formula  theory  remark  Schottky barrier height for electrons [eV]
Sc5Pb3/diamond(111) contact  ML-r²SCAN with HSE06 band edges  this method failed a lab check  4.0
LaZn5 on InAlAs2(001)  ML-r²SCAN with HSE06 band edges  this method failed a lab check  0.2
YC2/BeTe(001) contact  ML-r²SCAN with HSE06 band edges  this method failed a lab check  1.3
ZrSi2 on ZnO(0001)  ML-r²SCAN with HSE06 band edges  this method failed a lab check  -0.8
ErSi on AlN(10-10)  ML-r²SCAN with HSE06 band edges  this method failed a lab check; 4f levels left out  2.5
SeGa/CdSe(0001) contact  ML-r²SCAN with HSE06 band edges  this method failed a lab check  -0.2
PtTe/GaN(0001) contact  ML-r²SCAN with HSE06 band edges  this method failed a lab check  0.5
LuSi/ZnSe(110) contact  ML-r²SCAN with HSE06 band edges  this method failed a lab check  0.5
Nb/c-BN(001) contact  ML-r²SCAN with HSE06 band edges  this method failed a lab check  3.2
Pd2Ga on SiGe(001)  ML-r²SCAN with HSE06 band edges  this method failed a lab check  0.8
HfMo2/O-terminated diamond(001) contact  ML-r²SCAN with HSE06 band edges  this method failed a lab check  3.3
V2C/ZnO(000-1) contact  ML-r²SCAN with HSE06 band edges  this method failed a lab check  0.1
PdCu3/ZnO(0001) contact  ML-r²SCAN with HSE06 band edges  this method failed a lab check  0.5
Sc3Si5/AlGaN2(10-10) contact  ML-r²SCAN with HSE06 band edges  this method failed a lab check  1.5
Ni3Sn4/Ga2AsSb(001) contact  ML-r²SCAN with HSE06 band edges  this method failed a lab check  0.2
NbGa3/CdTe(001) contact  ML-r²SCAN with HSE06 band edges  this method failed a lab check  0.3